Formula	Space group	Case	Functional	Remark	(0/+) CTL above the VBM [eV]
ZrKCsS₃	No. 15	Al_Zr defect	ML-r2SCAN+rVV10 with HSE06 band edges	further charges may be stable	0.8
TaLi₃O₄	No. 15	Ni_Ta defect	ML-DD-RSH-CAM	further charges may be stable	2.1
ZnMoTeO6	P-421m	Mo on Te's site	ML-r2SCAN+rVV10 with HSE06 band edges	further charges may be stable	2.9
Ag2GeTeS2	Cmc21	In on Te's site	ML-DD-RSH-CAM	further charges may be stable	0.7